Output of a DFT surrogate for known or invented materials (not first-principles results).

ML-r2SCAN meta-GGA predicts that amorphous Zr0.78Ti0.16Ni0.06 alloy (remark: a learned potential made the glass; the modulus is about 15% above a fully relaxed glass's) has a Young's modulus of 66 GPa.

ML-r2SCAN+rVV10 gives a-W0.47Sr0.34Al0.19O2.04 (remark: a learned potential made the glass) a Young's modulus of 44.9 GPa.

ML-r2SCAN+rVV10 gives a-Te0.64Ge0.3Se0.06 (remark: a learned potential made the glass) a Young's modulus of 20.7 GPa.

ML-r2SCAN+rVV10 predicts that a-Zr0.8Y0.14Si0.06O1.93 (remark: a learned potential made the glass) has a Young's modulus of 133 GPa.

ML-r2SCAN+rVV10 predicts that amorphous Al35Si27La20Hf18 oxide (remark: a learned potential made the glass) has a Young's modulus of 100 GPa.

ML-r2SCAN+rVV10 predicts that a-B0.42Ba0.24Nb0.17Hf0.17O1.64 (remark: a learned potential made the glass) has a Young's modulus of 55 GPa.

ML-r2SCAN+rVV10 gives amorphous In56Al32Si12 oxide (remark: a learned potential made the glass) a Young's modulus of 110 GPa.

ML-r2SCAN+rVV10 gives a-Se0.4Ge0.27Te0.26Sb0.07 (remark: a learned potential made the glass) a Young's modulus of 18.7 GPa.

ML-r2SCAN+rVV10 predicts that amorphous C54Ge39Zr7 oxide (remark: a learned potential made the glass) has a Young's modulus of 41.9 GPa.

ML-r2SCAN+rVV10 gives amorphous Zr47Nb43Bi10 oxide (remark: a learned potential made the glass) a Young's modulus of 98 GPa.

ML-r2SCAN+rVV10 predicts that amorphous Si78Ti22 oxide (remark: a learned potential made the glass) has a Young's modulus of 62 GPa.

ML-r2SCAN+rVV10 gives amorphous Te65Si22Ti10Al3 oxide (remark: a learned potential made the glass) a Young's modulus of 52.0 GPa.

ML-r2SCAN+rVV10 gives amorphous Ge4Se86Te10 (remark: a learned potential made the glass) a Young's modulus of 12.6 GPa.

ML-r2SCAN+rVV10 gives a-Al0.79W0.11Nb0.1O1.77 (remark: a learned potential made the glass) a Young's modulus of 127 GPa.

ML-r2SCAN+rVV10 predicts that a-Si0.57Ti0.26Ta0.11Nb0.06O2.08 (remark: a learned potential made the glass) has a Young's modulus of 68 GPa.

ML-r2SCAN+rVV10 gives amorphous Ti80Hf20 oxide (remark: a learned potential made the glass) a Young's modulus of 130 GPa.